1. orthorhombic ZnSnSiO5 (space group No. 62), 300 K: ML-r2SCAN meta-GGA lattice contribution to thermal conductivity in the isotopically pure limit 3.7 W m-1 K-1
2. CuPd(110) on a LaPO4(001) substrate: ML-r2SCAN+rVV10 with HSE06 band edges Schottky barrier Φ_n 3.66 eV
3. monoclinic Rb2AcPuSe4 (space group No. 10): ML-r2SCAN+rVV10 effective mass of electrons 14.9 mₑ
4. KNdTe2(0001)/Ag2BaS2(0001) heterointerface: ML-r2SCAN+rVV10 with HSE06 band edges (remark: 4f levels left out) VBO (KNdTe2 relative to Ag2BaS2) 0.58 eV